Machine-learning estimates, not calculations

{"compound": "Pnma YScO₃(100) with a Pm-3n Nb₃Au(100) overlayer", "method": "ML-r2SCAN+rVV10", "remark": "this method failed a lab check: work of separation", "work of separation [J/m²]": 2.23}
{"compound": "Fm-3m Ir(111) on Pm-3m Cu3Au(100)", "method": "ML-r2SCAN+rVV10", "work of separation [J/m²]": 4.29}